Machine-learning estimates, not calculations

estimated r2SCAN+rVV10 run on P4/mmm BaNb4O6(100) with a Fm-3m YSe(100) overlayer finished: W_sep = 2.03 J/m²
estimated r2SCAN+rVV10 run on P4/mmm CuAu(101) on Cmcm InVO4(010) (remark: this method failed a lab check: work of separation) finished: W_sep = 0.88 J/m²
estimated r2SCAN+rVV10 run on Fm-3m MnS(100) with a P2_13 RhSi(100) overlayer (remark: this method failed a lab check: work of separation) finished: W_sep = 1.14 J/m²
estimated r2SCAN+rVV10 run on interface between Au(111) and SnO2-terminated BaSnO3(001) (cubic perovskite type) (remark: this method failed a lab check: a work of adhesion's change between two substrates) finished: W_sep = 0.99 J/m²
estimated r2SCAN+rVV10 run on Pnma K2SO4(001) with a P6_3/mmc Cd(10-10) overlayer (remark: this method failed a lab check: work of separation) finished: W_sep = 0.26 J/m²
estimated r2SCAN+rVV10 run on Pnma SrNbO3(101) with a Pm-3m ErMg(100) overlayer finished: W_sep = 3.06 J/m²
estimated r2SCAN+rVV10 run on P6_3/mmc MoTe2(0001) with a P-3m1 Ta2C(0001) overlayer (remark: this method failed a lab check: work of separation) finished: W_sep = 1.74 J/m²
estimated r2SCAN+rVV10 run on interface between Al(111) and V-terminated V3Si(111) (A15 type) (remark: this method has passed no lab check, and failed one on pairs that react) finished: W_sep = 3.42 J/m²
estimated r2SCAN+rVV10 run on interface between Bi(0001) and La2SiO5(100) (X1 oxyorthosilicate type) (remark: this method failed a lab check: a work of adhesion's change between two substrates) finished: W_sep = 0.43 J/m²
estimated r2SCAN+rVV10 run on interface between Ce(111) and N-terminated Ta2N(11−21) (ε-Fe2N type) (remark: this method has passed no lab check, and failed one on pairs that react) finished: W_sep = 3.12 J/m²
estimated r2SCAN+rVV10 run on P4/nmm TaMoN(001) with a Fm-3m NdS(100) overlayer finished: W_sep = 1.25 J/m²
estimated r2SCAN+rVV10 run on Fm-3m Al(100) with a P6/mmm YSi2(10-10) overlayer finished: W_sep = 2.1 J/m²
estimated r2SCAN+rVV10 run on I-42d MgSiAs2(100) with an I-42d AgGaSe2(103) overlayer finished: W_sep = 1.03 J/m²
estimated r2SCAN+rVV10 run on P-3m1 Ti2O(0001) with a P6_3mc MoN(11-20) overlayer finished: W_sep = 5.92 J/m²
estimated r2SCAN+rVV10 run on F-43m BAs(100) with a R-3m PtCoO2(0001) overlayer (remark: this method failed a lab check: work of separation) finished: W_sep = 4.69 J/m²
estimated r2SCAN+rVV10 run on P-1 HfZrO4(101) [baddeleyite (-101)] with a P4/mmm CoPt(101) overlayer (remark: this method failed a lab check: work of separation) finished: W_sep = 1.22 J/m²
estimated r2SCAN+rVV10 run on P6_3/mmc Na3Sb(10-10) with a P4/mmm FePt(101) overlayer (remark: this method failed a lab check: work of separation) finished: W_sep = 1.12 J/m²
estimated r2SCAN+rVV10 run on P6_3/mmc Er(0001) with a C2/m TaTe2(20-1) overlayer finished: W_sep = 2.2 J/m²
estimated r2SCAN+rVV10 run on Fd-3m ZrMo2(111) on Fm-3m Co(111) finished: W_sep = 4.71 J/m²
estimated r2SCAN+rVV10 run on Pnnm InS(010) with a Pm-3m NdHg(110) overlayer (remark: this method failed a lab check: work of separation) finished: W_sep = 1.83 J/m²
estimated r2SCAN+rVV10 run on Pnna GeAsSe(001) with a Fm-3m PrN(100) overlayer finished: W_sep = 0.5 J/m²
estimated r2SCAN+rVV10 run on P6/mmm MgB2(10-11) with an Im-3m W(111) overlayer finished: W_sep = 3.52 J/m²
estimated r2SCAN+rVV10 run on Pm-3m SrTl(110) with a P-6m2 MoC(10-10) overlayer finished: W_sep = 2.47 J/m²
estimated r2SCAN+rVV10 run on Pm-3m ScPd3(110) with a Pm-3m TiRe(111) overlayer finished: W_sep = 4.48 J/m²
estimated r2SCAN+rVV10 run on P63/mmc Hf(0001) on P63mc BeO(0001)A (remark: this method failed a lab check: work of separation) finished: W_sep = 2.22 J/m²
estimated r2SCAN+rVV10 run on P63/mmc Ti2InN(0001) on Pm-3m MgAu(111) finished: W_sep = 3.3 J/m²
estimated r2SCAN+rVV10 run on interface between Ni(001) and C-terminated W2C(110) (ζ-Fe2N type) (remark: this method has passed no lab check, and failed one on pairs that react) finished: W_sep = 3.78 J/m²
estimated r2SCAN+rVV10 run on P6_3/mmc K3As(0001) with a Fm-3m Pt(111) overlayer (remark: this method failed a lab check: work of separation) finished: W_sep = 1.12 J/m²
estimated r2SCAN+rVV10 run on Fm-3m TbAs(100) with a C2/m CuAl(001) overlayer finished: W_sep = 1.74 J/m²
estimated r2SCAN+rVV10 run on I4/mcm Ta2B(001) on Pm-3m ScAl3(100) finished: W_sep = 4.18 J/m²
estimated r2SCAN+rVV10 run on F-43m BeSe(100) with a Pnma NdRhO3(100) overlayer finished: W_sep = 2 J/m²
estimated r2SCAN+rVV10 run on Pm-3m YPd3(111) on Pm-3m YbHg(110) finished: W_sep = 2.66 J/m²